Provenance: each value below was estimated by a machine-learned model emulating the named method, and none was calculated or measured. Some random noise has been added.

Checked the ML-r²SCAN interface segregation energy (referenced to the dopant inside the semiconductor, negative if the best interface site attracts it) for the Pd (fcc)/SiGe (001) interface with the Li_i defect (remark: an idealized interface) and got about -1.0 eV.
ML-r²SCAN dopant segregation energy for the Ag3Sn (relaxed from COD 9011118)/Si (001) interface with the Au interstitial (remark: an idealized interface): -2.35 eV.
System: the Nb_i defect at an interface site in the V3Ge/Si (111) stack (remark: an idealized interface); functional: ML-r²SCAN; energy of segregation (dopant at the optimal interface site minus dopant in the semiconductor): -3.38 eV.
We report the ML-r²SCAN bulk-to-interface transfer energy (dopant energy at the best interface site minus that in the semiconductor) for substitutional In on the Ge site at the Ge (001) face beneath a layer of VB (remark: an idealized interface) as about -1.0 eV.
The ML-r²SCAN segregation energy per atom (most stable interface position minus a position inside the semiconductor) for an interstitial H atom sitting between the Cr3Si film and the Si (110) surface (remark: an idealized interface) is about -1.2 eV.
